Surrogate-model predictions

When an Ag2ZnSnS4(103) (I-42m)/HoNiSb(110) (F-43m) junction is calculated with ML-estimated r2SCAN+rVV10, the work of separation W_sep is 1.61 J m-2.
When P-6m2 TaN(11-20) on P63/mmc Co(10-10) is calculated with ML-estimated r2SCAN+rVV10, the work of separation W_sep is 3.75 J m-2.
We ran ML-estimated r2SCAN+rVV10 on Pm-3m Pd3Sn(110) on P63/mmc TlInS2(10-12) (remark: this method failed a lab check: work of separation) and found that its work of separation W_sep is 1.75 J m-2.
When Cmcm V2B3(010) on P4/nmm TmOI(001) is calculated with ML-estimated r2SCAN+rVV10 (remark: this method failed a lab check: work of separation), the work of separation W_sep is 0.86 J m-2.
We ran ML-estimated r2SCAN+rVV10 on a Ta3B2(100) (P4/mbm)/YF3(010) (Pnma) junction (remark: this method failed a lab check: work of separation) and found that its work of separation W_sep is 0.9 J m-2.
When a TiO(20-1) (C2/m)/AlP(110) (F-43m) junction is calculated with ML-estimated r2SCAN+rVV10 (remark: this method failed a lab check: work of separation), the work of separation W_sep is 1.27 J m-2.
When I4/mmm TiAl3(001) on P63/mmc C(0001) is calculated with ML-estimated r2SCAN+rVV10, the work of separation W_sep is 0.7 J m-2.
When a RuB2(001) (Pmmn)/ZrSiO4(110) (I4_1/amd) junction is calculated with ML-estimated r2SCAN+rVV10 (remark: this method failed a lab check: work of separation), the work of separation W_sep is 1.44 J m-2.